Machine-learning estimates, not calculations

Crystal, Symmetry, Case, Functional, Result
3C-SiC, -, complex of an Au_C substitution and a Zn atom occupying a C site, ML-HSE06, binding energy (positive if they attract) (Fermi level at the conduction band's bottom) -0.16 eV
hexagonal La2O3, P-3m1, F_O-Mn_i complex, surrogate HSE06, defect-pair binding energy for F_O(+1) + Mn_i(0) → F_O–Mn_i(+1) 0.11 eV